Machine-learning estimates, not calculations

* 3C-SiC [F-43m], B on Si's site next to interstitial Ni: ML-estimated HSE06 binding energy (positive if they attract) (B_Si(0) + Ni_i(+1) → B_Si–Ni_i(+1)) 1.89 eV
* indium gallium zinc oxide (InGaZnO4) [P2/m, No. 10], As_O–Ti_Zn, an ordered alloy: ML-HSE06 binding energy (positive if they attract) (As_O(+3) + Ti_Zn(+2) → As_O–Ti_Zn(+5)) -1.51 eV